Neural-network predictions (not simulated directly):

In2SiTe (P-4m2), temperature: 300 | ML-r2SCAN meta-GGA | direction-averaged phonon thermal conductivity of the isotopically pure crystal at 300 K from the Boltzmann transport equation with r2SCAN: 9.3 W/(m·K)
YSrBS4 (P21/m), temperature: 300 | ML-r²SCAN+D4 | direction-averaged phonon thermal conductivity of the isotopically pure crystal at 300 K from the Boltzmann transport equation with r2SCAN: 1.43 W/(m·K)
SnMgP2 (I-42d), at 300 kelvin | ML-r2SCAN meta-GGA | isotopically pure κph: 21.0 W/(m·K)
In5Sb3Se3 (Pmm2), at 300 kelvin | ML-r²SCAN+rVV10 | isotopically pure κph: 2.40 W/(m·K)
Cd2CaSb2 (P-3m1), at 300 kelvin | ML-r²SCAN+rVV10 | isotopically pure κph: 1.97 W/(m·K)
HfMg4N4 (P4/mmm), at 300 kelvin | ML-r2SCAN meta-GGA | isotopically pure κph: 9.7 W/(m·K)
ordered Cd0.8Zn0.2O (I4/m), temperature: 300 | ML-r²SCAN+rVV10 | direction-averaged phonon thermal conductivity of the isotopically pure crystal at 300 K from the Boltzmann transport equation with r2SCAN: 4.4 W/(m·K)
Mg4CsB3N6 (Immm), at 300 kelvin | ML-r2SCAN meta-GGA | isotopically pure κph: 6.4 W/(m·K)
Gd3Au5O12 (P-1), temperature: 300 | ML-r2SCAN meta-GGA | direction-averaged phonon thermal conductivity of the isotopically pure crystal at 300 K from the Boltzmann transport equation with r2SCAN: 7.4 W/(m·K)
Mn2CaP2 (P-3m1), at 300 kelvin | ML-r2SCAN meta-GGA | isotopically pure κph: 10.6 W/(m·K)
Sr6Sn2Ge (R3m), at 300 K | ML-r2SCAN meta-GGA | isotopically pure κph: 0.91 W/(m·K)
GaBePS (R3m) | ML-r2SCAN meta-GGA | direction-averaged phonon thermal conductivity of the isotopically pure crystal at 300 K from the Boltzmann transport equation with r2SCAN: 56 W/(m·K)